Surrogate-model predictions

baddeleyite-type hafnium dioxide, substitutional titanium on the hafnium site paired with substitutional lithium on the hafnium site (TiHf–LiHf) by ML-predicted HSE06 hybrid DFT (remark: shallow levels aren't counted) -> transition level above valence band (+1/0) 0.67 eV
beta-carborundum, potassium interstitial defect paired with substitutional beryllium on the carbon site (K_{i}–Be_{C}) by ML-HSE06 hybrid DFT -> binding energy (positive if they attract) (Be_C(-1) + K_i(+1) → Be_C–K_i(0)) 1.21 eV
theta-aluminium oxide (C2/m, #12), substitutional zinc on the aluminum site paired with substitutional nickel on the aluminum site (ZnAl–NiAl) by ML-HSE06 hybrid DFT -> binding energy (positive if they attract) (Ni_Al(0) + Zn_Al(-1) → Ni_Al–Zn_Al(-1)) 0.15 eV
wurtzite gallium mononitride, oxygen interstitial defect paired with substitutional bromine on the nitrogen site (O_{i}–Br_{N}) by estimated HSE06 hybrid DFT (remark: shallow levels aren't counted) -> transition level above valence band (+2/0) 1.41 eV